# Surrogate-model predictions for possibly hypothetical materials (not simulated directly)

1. amorphous hafnium strontium aluminum lanthanum oxide (Sr/(Hf+Sr+Al+La) = 0.19, Al/(Hf+Sr+Al+La) = 0.14, La/(Hf+Sr+Al+La) = 0.12): ML-DFT-r2SCAN (remark: a learned potential made the glass) static dielectric constant 16.7
2. amorphous germanium aluminum oxide (Al/(Ge+Al) = 0.13): ML-DFT-r2SCAN (remark: a learned potential made the glass) static dielectric constant 5.92
3. amorphous titanium tin gallium oxide (Sn/(Ti+Sn+Ga) = 0.37, Ga/(Ti+Sn+Ga) = 0.2): ML-DFT-r2SCAN (remark: a learned potential made the glass) static dielectric constant 18.0
4. amorphous AlBCaON (19.9 at.% Al, 18.2 at.% B, 3.3 at.% Ca, 55.1 at.% O and 3.5 at.% N): ML-DFT-r2SCAN (remark: a learned potential made the glass) static dielectric constant 6.72